Crystal, Method, Remark, Electron injection barrier [eV]
monolayer Sb2Te3 on NbSe2, ML-r2SCAN+rVV10 with HSE06 band edges, this method failed a lab check, 0.55
monolayer Bi2Se3/graphite interface, ML-r2SCAN+rVV10 with HSE06 band edges, this method failed a lab check, -0.61
monolayer WSSe (Se side down)/Sb(0001) interface, ML-r2SCAN+rVV10 with HSE06 band edges, this method failed a lab check, 0.78
monolayer GaSe on Au(111), ML-r2SCAN+rVV10 with HSE06 band edges, this method failed a lab check, 1.03
monolayer WSSe (S side down)/Ta(111) interface, ML-r2SCAN+rVV10 with HSE06 band edges, this method failed a lab check, 0.69
monolayer WSSe (Se side down)/Ru(0001) interface, ML-r2SCAN+rVV10 with HSE06 band edges, this method failed a lab check, 0.98
monolayer GeSe/Mo(111) interface, ML-r2SCAN+rVV10 with HSE06 band edges, this method failed a lab check, 1.04
monolayer α-In2Se3 (tetrahedral In down)/MoSi2(110) interface, ML-r2SCAN+rVV10 with HSE06 band edges, this method failed a lab check, 0.15